A fitted model's guesses (not first-principles results):

ML-r²SCAN predicts that CaSc2Mn2Hg3 (Amm2, #38) has a σ_abs/V for a small spherical nanoparticle in water at λ = 400–700 nm of 21.0 μm²/μm³.

ML-r²SCAN gives ordered ScMg0.5Zn0.5 (P4/m, #83) a σ_abs/V for a small spherical nanoparticle in water at λ = 400–700 nm of 21.7 μm²/μm³.

ML-r2SCAN+rVV10 gives Y8Ge3BiTe4 (R-3m) a σ_abs/V for a small spherical nanoparticle in water at λ = 400–700 nm of 13.2 μm²/μm³.

ML-r²SCAN predicts that MgGe5Al2 (I4/mmm, #139) has a σ_abs/V for a small spherical nanoparticle in water at λ = 400–700 nm of 7.32 μm²/μm³.